Estimated by a model fitted to DFT

film of Fe (111) (Im$\bar{3}$m) on Mo$_{3}$Si (111) (Pm$\bar{3}$n)
functional: estimated r2SCAN+rVV10
work of interfacial separation: 5.35 J/m2

film of YRh$_{2}$ (111) (Fd$\bar{3}$m) on LaFeO$_{3}$ (110) (Pnma)
functional: estimated r2SCAN+rVV10
remark: this method failed a lab check: work of separation
work of interfacial separation: 2.78 J/m2

Al(111) on Zr-ended Zr2SnC(0001) (211 MAX structure)
functional: estimated r2SCAN+rVV10
remark: this method has passed no lab check, and failed one on pairs that react
work of separation (WoS): 3.58 J/m2

film of Mg (10$\bar{1}$1) (P6$_{3}$/mmc) on BaTiF$_{6}$ (01$\bar{1}$2) (R$\bar{3}$m)
functional: estimated r2SCAN+rVV10
remark: this method failed a lab check: work of separation
work of interfacial separation: 0.8 J/m2

film of YB$_{12}$ (100) (Fm$\bar{3}$m) on Hf (0001) (P6$_{3}$/mmc)
functional: estimated r2SCAN+rVV10
work of interfacial separation: 5.23 J/m2

Pm-3m PdCu3(100) on F-43m NbFeSb(100)
functional: estimated r2SCAN+rVV10
remark: this method failed a lab check: work of separation
work of interfacial separation: 3.13 J/m2

Pm-3m HoHg(100) on F-43m GaP(100)
functional: estimated r2SCAN+rVV10
remark: this method failed a lab check: work of separation
work of interfacial separation: 3.25 J/m2

Cu (001)/TiB (101) (FeB structure)
functional: estimated r2SCAN+rVV10
remark: this method has passed no lab check, and failed one on pairs that react
work of separation (WoS): 3.2 J/m2

film of TiH$_{2}$ (101) (I4/mmm) on NbC (100) (Fm$\bar{3}$m)
functional: estimated r2SCAN+rVV10
work of interfacial separation: 2.04 J/m2

film of SrTiO$_{3}$ (100) (Pm$\bar{3}$m) on InSb (110) (F$\bar{4}$3m)
functional: estimated r2SCAN+rVV10
work of interfacial separation: 0.46 J/m2

film of ScF$_{3}$ (100) (Pm$\bar{3}$m) on SrBi$_{2}$Ta$_{2}$O$_{9}$ (100) (Cmc2$_{1}$)
functional: estimated r2SCAN+rVV10
work of interfacial separation: 1.46 J/m2

film of TaNi$_{3}$ (010) (Pmmn) on Mn$_{5}$Ge$_{3}$ (10$\bar{1}$0) (P6$_{3}$/mcm)
functional: estimated r2SCAN+rVV10
work of interfacial separation: 3.83 J/m2

film of YbSi$_{2}$ (11$\bar{2}$0) (P6/mmm) on SrS (100) (Fm$\bar{3}$m)
functional: estimated r2SCAN+rVV10
remark: this method failed a lab check: work of separation
work of interfacial separation: 0.76 J/m2

P63/mmc Os(10-11) on P63/mmc Tb(0001)
functional: estimated r2SCAN+rVV10
work of interfacial separation: 4.43 J/m2

Pm-3m RbGeI3(100) on F-43m CdS(100)
functional: estimated r2SCAN+rVV10
work of interfacial separation: 0.38 J/m2

Imm2 Cu2SnTe3(101) on P63/mmc Pr(0001)
functional: estimated r2SCAN+rVV10
work of interfacial separation: 1.92 J/m2

film of Ru (0001) (P6$_{3}$/mmc) on Nb$_{2}$GaC (10$\bar{1}$0) (P6$_{3}$/mmc)
functional: estimated r2SCAN+rVV10
work of interfacial separation: 2.91 J/m2

film of Ag$_{2}$F (01$\bar{1}$1) (P$\bar{3}$m1) on Cu$_{2}$CdSiS$_{4}$ (010) (Pmn2$_{1}$)
functional: estimated r2SCAN+rVV10
remark: this method failed a lab check: work of separation
work of interfacial separation: 0.73 J/m2

film of BaSnO$_{3}$ (100) (Pm$\bar{3}$m) on BeTe (110) (F$\bar{4}$3m)
functional: estimated r2SCAN+rVV10
work of interfacial separation: 0.43 J/m2

Fd-3m LaRu2(100) on P63/mcm Nb5N6(10-10)
functional: estimated r2SCAN+rVV10
work of interfacial separation: 3.99 J/m2

film of Bi (01$\bar{1}$2) (R$\bar{3}$m) on VB$_{2}$ (10$\bar{1}$2) (P6/mmm)
functional: estimated r2SCAN+rVV10
work of interfacial separation: 2.26 J/m2

Im-3m Li(100) on I4/mcm Mo5Si3(100)
functional: estimated r2SCAN+rVV10
work of interfacial separation: 2.35 J/m2

film of Cr$_{2}$AlC (10$\bar{1}$0) (P6$_{3}$/mmc) on Nb (110) (Im$\bar{3}$m)
functional: estimated r2SCAN+rVV10
work of interfacial separation: 3.49 J/m2

film of RbHoO$_{2}$ (10$\bar{1}$4) (R$\bar{3}$m) on Ba$_{2}$TiO$_{4}$ (10$\bar{1}$) (P2$_{1}$/c)
functional: estimated r2SCAN+rVV10
work of interfacial separation: 0.92 J/m2

film of BaI$_{2}$ (101) (Pnma) on Y$_{3}$GaO$_{6}$ (110) (Cmc2$_{1}$)
functional: estimated r2SCAN+rVV10
work of interfacial separation: 0.91 J/m2

film of ScGe (111) (Cmcm) on BaNb$_{4}$O$_{6}$ (100) (P4/mmm)
functional: estimated r2SCAN+rVV10
work of interfacial separation: 2.54 J/m2

film of In (110) (I4/mmm) on BaMg$_{2}$P$_{2}$ (0001) (P$\bar{3}$m1)
functional: estimated r2SCAN+rVV10
remark: this method failed a lab check: work of separation
work of interfacial separation: 0.75 J/m2

Li (110)/SrO-terminated SrTiO$_{3}$ (001) (cubic perovskite structure)
functional: estimated r2SCAN+rVV10
remark: this method failed a lab check: a work of adhesion's change between two substrates
work of separation (WoS): 0.92 J/m2

film of Cs$_{2}$GeF$_{6}$ (111) (Fm$\bar{3}$m) on RbNdO$_{2}$ (0001) (R$\bar{3}$m)
functional: estimated r2SCAN+rVV10
work of interfacial separation: 0.29 J/m2

film of Ga (001) (Cmce) on SrPd$_{2}$ (100) (Fd$\bar{3}$m)
functional: estimated r2SCAN+rVV10
work of interfacial separation: 2.5 J/m2

film of VH$_{2}$ (111) (Fm$\bar{3}$m) on Y$_{2}$C (0001) (R$\bar{3}$m)
functional: estimated r2SCAN+rVV10
work of interfacial separation: 2.41 J/m2

film of Si$_{2}$N$_{2}$O (110) (Cmc2$_{1}$) on SrCaSn (100) (Pnma)
functional: estimated r2SCAN+rVV10
work of interfacial separation: 2.36 J/m2